Machine-learning estimates, not calculations

At the estimated r2SCAN+rVV10 level, cubic TaIr₃ (111)/1T'-MoTe₂ (001) shows an ideal work of separation of 1.6 J/m2. At the estimated r2SCAN+rVV10 level, P42/nmc HfO2(001) on Pmc21 InGaN2(100) [wurtzite (11-20)] shows an ideal work of separation of 1.8 J/m2. At the estimated r2SCAN+rVV10 level, P21/m Ir4Si5(001) on Pa-3 PdSb2(111) shows an ideal work of separation of 2.6 J/m2. At the estimated r2SCAN+rVV10 level, Fd-3m YIr2(110) on Pnma BaCu2Se2(001) (remark: this method failed a lab check: work of separation) shows an ideal work of separation of 2.8 J/m2. According to estimated r2SCAN+rVV10, I-42d CdSnAs2(100) on F-43m ZnTe(100) has an ideal work of separation of 0.6 J/m2. According to estimated r2SCAN+rVV10, orthorhombic MoP₂ (010)/tetragonal SrMoO₄ (101) (remark: this method failed a lab check: work of separation) has an ideal work of separation of 0.3 J/m2. According to estimated r2SCAN+rVV10, hexagonal Be (101̄1)/tetragonal BaZrN₂ (001) (remark: this method failed a lab check: work of separation) has an ideal work of separation of 1 J/m2. At the estimated r2SCAN+rVV10 level, tetragonal Ni₃P (101)/rutile IrO₂ (100) shows an ideal work of separation of 2.5 J/m2. According to estimated r2SCAN+rVV10, orthorhombic CaZrO₃ (100)/cubic CdTe (110) has an ideal work of separation of 0.5 J/m2. According to estimated r2SCAN+rVV10, P6222 TaGe2(0001) on P-3m1 SrMg2As2(0001) (remark: this method failed a lab check: work of separation) has an ideal work of separation of 1.2 J/m2. At the estimated r2SCAN+rVV10 level, hexagonal NiSb (0001)/monoclinic Ni₃Sn₄ (100) shows an ideal work of separation of 2.9 J/m2. At the estimated r2SCAN+rVV10 level, L12 ThRh₃ (110)/α-Pt₂Si (112) shows an ideal work of separation of 4.4 J/m2. According to estimated r2SCAN+rVV10, cubic Ge (100)/tetragonal AgAuF₄ (100) has an ideal work of separation of 2.3 J/m2. According to estimated r2SCAN+rVV10, hexagonal Ti (0001)/Mn5Si3-type Y₅Si₃ (0001) has an ideal work of separation of 3 J/m2. At the estimated r2SCAN+rVV10 level, marcasite-type NiSb₂ (101)/trigonal SnS₂ (0001) (remark: this method failed a lab check: work of separation) shows an ideal work of separation of 0.3 J/m2. According to estimated r2SCAN+rVV10, Fm-3m Cu(100) on P-3m1 SiTe2(0001) has an ideal work of separation of 1.7 J/m2.